crystal  space group  system  theory  result
Gd₄O₄N₃  Amm2  at 300 kelvin  ML-DFT-r2SCAN  isotopically pure lattice thermal conductivity 6.8 W m⁻¹ K⁻¹
Bi₂Ge₂O₇  I-42d  at 300 kelvin  ML-DFT-r2SCAN  isotopically pure lattice thermal conductivity 1.18 W m⁻¹ K⁻¹
Mg₂GdNbO₆  R3  temperature: 300  ML-DFT-r2SCAN  direction-averaged phonon thermal conductivity of the isotopically pure crystal at room temperature from the Boltzmann transport equation with r2SCAN 5.3 W m⁻¹ K⁻¹
LaRhSe  P213  at 300 K  ML-r2SCAN+rVV10  isotopically pure lattice thermal conductivity 1.85 W m⁻¹ K⁻¹
MgCa₂Te₃  P2₁  temperature: 300  ML-r2SCAN+rVV10  direction-averaged phonon thermal conductivity of the isotopically pure crystal at room temperature from the Boltzmann transport equation with r2SCAN 1.85 W m⁻¹ K⁻¹
KFeF3  Pm-3m  at 300 K  ML-DFT-r2SCAN  isotopically pure lattice thermal conductivity 2.73 W m⁻¹ K⁻¹
CaBi₃O₄Br₃  I4mm  at 300 kelvin  ML-DFT-r2SCAN  isotopically pure lattice thermal conductivity 2.83 W m⁻¹ K⁻¹
BaHgGeSe4  Ama2  at 300 K  ML-r2SCAN+rVV10  isotopically pure lattice thermal conductivity 0.71 W m⁻¹ K⁻¹
Ru2Se3S  R-3  temperature: 300  ML-r2SCAN+rVV10  direction-averaged phonon thermal conductivity of the isotopically pure crystal at room temperature from the Boltzmann transport equation with r2SCAN 17.9 W m⁻¹ K⁻¹
Ca₆ZrS₈  Fm-3m  -  ML-DFT-r2SCAN  direction-averaged phonon thermal conductivity of the isotopically pure crystal at room temperature from the Boltzmann transport equation with r2SCAN 5.9 W m⁻¹ K⁻¹
Pr₃GeSb₃S₁₄  Cm  at 300 kelvin  ML-DFT-r2SCAN  isotopically pure lattice thermal conductivity 0.67 W m⁻¹ K⁻¹
Ra₂Sn  Fm-3m  temperature: 300  ML-DFT-r2SCAN  direction-averaged phonon thermal conductivity of the isotopically pure crystal at room temperature from the Boltzmann transport equation with r2SCAN 1.88 W m⁻¹ K⁻¹
Fe₃(PO₄)₂  P2₁/c  at 300 kelvin  ML-DFT-r2SCAN  isotopically pure lattice thermal conductivity 4.3 W m⁻¹ K⁻¹
Zn₄HfN₄  Pnma  temperature: 300  ML-DFT-r2SCAN  direction-averaged phonon thermal conductivity of the isotopically pure crystal at room temperature from the Boltzmann transport equation with r2SCAN 2.99 W m⁻¹ K⁻¹
HgZnSe₂  R-3  at 300 kelvin  ML-DFT-r2SCAN  isotopically pure lattice thermal conductivity 0.72 W m⁻¹ K⁻¹
Al₃AsTe₃  Amm2  temperature: 300  ML-r2SCAN+rVV10  direction-averaged phonon thermal conductivity of the isotopically pure crystal at room temperature from the Boltzmann transport equation with r2SCAN 6.7 W m⁻¹ K⁻¹